Every entry in this file is a machine-learned estimate of what the listed functional would return, not a calculated or measured result. Some random noise has been added.

Note on a complex of a H interstitial defect and a substitutional C dopant (H_{i}–C_{Ge}) in diamond-cubic germanium: binding energy (positive if they attract) (between neutral defects) with estimated hybrid DFT (HSE06) is 1.27 eV.
Estimated hybrid DFT (HSE06) | the complex formed by substitutional fluorine and substitutional lanthanum in diamond-cubic Ge (Fd-3m) | pair binding energy for neutral pair from neutral constituents (positive = bound) | 3.32 eV
Applied to diamond cubic silicon (Fd-3m) containing a single F interstitial attached to a single S4V defect (remark: all defects neutral), estimated hybrid DFT (HSE06) gives the interstitial-to-cluster binding energy as 1.7 eV.
As for the Au_Si-Fe_i complex in zinc-blende Si0.5Ge0.5 (an ordered alloy), the binding energy (positive if they attract) (between neutral defects) with estimated hybrid DFT (HSE06) comes out at 1.2 eV.
With the estimated hybrid DFT (HSE06) functional, the binding energy (neutral defects, energy cost of separating the pair) for the Ba–B complex (Ba_Si–B_i) in elemental silicon-I works out to 3.32 eV.
Question: For a Mn–vacancy defect pair (Mn_Ge–Vac_Si) in zinc-blende SiGe (F4̄3m, #216, ordered alloy), what is the binding energy Eb (neutral defects, > 0 is attractive) in estimated hybrid DFT (HSE06)? Answer: about 1.8 eV.
Going by estimated hybrid DFT (HSE06), the pairing energy for neutral defects (energy released on pairing) for the copper-beryllium pair (Cu(i)–Be(Ge)) in zinc-blende Si0.5Ge0.5 (ordered alloy structure) should be 1.6 eV.
For the capture energy (drop in energy on adding one neutral interstitial to the neutral cluster) of a vacancy decorated with two P on adjacent substitutional sites in diamond cubic Si (Fd-3m) after capturing an interstitial O atom, estimated hybrid DFT (HSE06) yields 2.3 eV.
Estimated hybrid DFT (HSE06) interstitial trapping energy (energy before capture minus energy after, neutral charge states throughout) for silicon containing one Nb atom in an interstitial position attached to the dopant-decorated vacancy InV: 1.92 eV.
Our estimated hybrid DFT (HSE06) estimate of the pair binding energy for neutral defects (energy cost of separating the pair) for Be on Ge's site next to vanadium on Ge's site in zinc-blende SiGe (F-43m, an ordered alloy) is 1.14 eV.
Checked the estimated hybrid DFT (HSE06) interstitial-to-cluster binding energy for diamond-cubic germanium containing Li at an interstitial site attached to the dopant-decorated vacancy Sn3V (remark: all defects neutral) and got 1.22 eV.
In the case of the Ag$_{Si}$–Cr$_{Si}$ center in zincblende SiGe (F-43m, ordered alloy phase), the pair binding energy for neutral defects (> 0 is attractive) from estimated hybrid DFT (HSE06) is 0.75 eV.
Within estimated hybrid DFT (HSE06), the binding energy (positive if they attract) (between neutral defects) for Y on Si's site next to interstitial Zr in diamond cubic Si (Fd-3m) comes to 2.03 eV.
For the total binding energy (energy released on assembling the neutral cluster from isolated neutral defects) for a single SSeV defect in diamond-cubic Ge (Fd-3m), the estimated hybrid DFT (HSE06) value is about 4.6 eV.
